Approximate values from a learned model for real and hypothetical materials

According to ML-HSE06, Ag4 S8 Ti1 (space group R-3m) has an estimated energy gap of 0.00 eV.